Estimated by a model fitted to DFT

We ran estimated HSE on Seᵢ migration in gallium nitride (GaN) (P6₃mc, no. 186) (wurtzite, +2 charge state) and found that its migration barrier is 1.33 eV. When substitutional Zn on the Al site next to substitutional Sc on the Al site in alpha-Al₂O₃ (R3̄c, no. 167) is calculated with ML-estimated HSE (remark: shallow levels aren't counted), the transition level ε(0/-1) measured from the VBM is 1.1 eV. When Pᵢ migration in aluminum arsenide (AlAs) (F4̄3m, no. 216) (zinc-blende, +1 charge state) is calculated with ML-r²SCAN, the migration barrier is 0.87 eV. When Br on O's site next to Mn on Ga's site in β-Ga2O3 (C2/m) is calculated with estimated HSE, the Eb (energy cost of separating the pair) for Br_O[+1] + Mn_Ga[0] → (Br_O–Mn_Ga)[+1] is 0.17 eV. When a Co interstitial next to substitutional Ca on the Zn site in cubic ZnSe is calculated with surrogate HSE, the Eb (energy cost of separating the pair) for Ca_Zn[0] + Coᵢ[0] → (Ca_Zn–Coᵢ)[0] is 0.13 eV. When migration of the Sr_In–Vac_In pair in indium oxide (In₂O₃) (Ia3̄, no. 206) (bixbyite, -4 charge state) is calculated with estimated r²SCAN, the migration barrier is 2.26 eV. When substitutional P on the Si site next to substitutional Mo on the C site in 4H-SiC (P6₃mc, no. 186) is calculated with surrogate HSE (remark: shallow levels aren't counted), the transition level ε(0/-1) measured from the VBM is 3.13 eV. When substitutional W on the Hf site next to substitutional La on the Hf site in polar orthorhombic HfO₂ (Pca2₁, no. 29) is calculated with ML-HSE, the Eb (energy cost of separating the pair) for La_Hf[0] + W_Hf[+2] → (La_Hf–W_Hf)[+2] is 0.31 eV. When a Fe interstitial next to substitutional Hf on the Si site in α-quartz SiO₂ is calculated with ML-HSE (remark: shallow levels aren't counted), the transition level ε(0/-1) measured from the VBM is 7.31 eV. We ran estimated HSE on S on Si's site next to interstitial Cr in diamond cubic Si (Fd-3m) and found that its Eb (energy cost of separating the pair) for S_Si[0] + Crᵢ[+1] → (S_Si–Crᵢ)[+1] is 1.23 eV. When a Na interstitial next to substitutional C on the Al site in w-AlN is calculated with ML-estimated HSE, the Eb (energy cost of separating the pair) for C_Al[-3] + Naᵢ[+1] → (C_Al–Naᵢ)[-2] is 3.22 eV. We ran ML-estimated r²SCAN on Pdᵢ migration in cadmium telluride (CdTe) (F4̄3m, no. 216) (zinc-blende, +1 charge state) and found that its migration barrier is 0.28 eV. We ran ML-predicted HSE on a K interstitial next to a Ge vacancy defect in hexagonal GeO₂ and found that its Eb (energy cost of separating the pair) for Vac_Ge[-1] + Kᵢ[+1] → (Vac_Ge–Kᵢ)[0] is 3.02 eV. When an O interstitial next to S on a lattice site in C (Fd3̄m, no. 227) is calculated with ML-HSE, the Eb (energy cost of separating the pair) for S_C[0] + Oᵢ[0] → (S_C–Oᵢ)[0] is 4.39 eV. When substitutional S on the O site next to substitutional Al on the Y site in cubic Y₂O₃ is calculated with ML-predicted HSE, the Eb (energy cost of separating the pair) for neutral defects is 1.15 eV. We ran ML-predicted HSE on In on Mo's site next to interstitial H in 2H-MoS2 (P63/mmc) and found that its Eb (energy cost of separating the pair) for In_Mo[-2] + Hᵢ[+1] → (In_Mo–Hᵢ)[-1] is 1.16 eV.